Surrogate-model predictions

A complex of one N atom in place of a host O atom and an extra Be atom between lattice sites at nearest-neighbour separation in monoclinic HfO2 was studied in ML-estimated HSE06, where its charge-conserving binding energy for N_O(+2) + Be_i(+2) → N_O–Be_i(+4) equals -0.81 eV.
Within ML-HSE06, substitutional indium on the carbon sublattice paired with a chromium atom at an interstitial site in 4H-SiC is found to have a binding energy (positive if they attract) (Fermi level at the conduction band's bottom) of 0.38 eV.
The As_In-Zn_In pair in zinc-blende InP was studied in surrogate HSE06, where its binding energy (positive if they attract) (Fermi level at the valence band's top) equals 0.59 eV.
Mn on the Ga site next to interstitial K in wurtzite GaN (P63mc) was studied in estimated HSE06, where its binding energy (Fermi level at the conduction band's bottom) equals 0.71 eV.
Fe on the Al sublattice and Ca at a site normally held by Al side by side in wurtzite AlN (P63mc) was studied in ML-estimated HSE06, where its charge-conserving binding energy for Ca_Al(+1) + Fe_Al(0) → Ca_Al–Fe_Al(+1) equals 0.44 eV.
Within estimated HSE06, Cl replacing an O atom paired with S at an O site in monoclinic ZrO2 is found to have a binding energy with the Fermi level at the host's own trapped hole's level of -1.02 eV.
Within ML-estimated HSE06, the 1NN complex of C occupying one Al site with one Se atom in place of a host O atom in alpha-Al2O3 (R-3c) is found to have a neutral-state association energy of 1.88 eV.
The nearest-neighbour configuration of substitutional Y on the Si site and the Ga-on-Si substitution in α-quartz SiO2 was studied in ML-estimated HSE06, where its binding energy of the -1 complex equals 0.61 eV.
Within estimated HSE06, Cr(i) in charge state +4 in Ga2O3 (C2/m) (β-phase) is found to have a long-range migration barrier of 1.13 eV.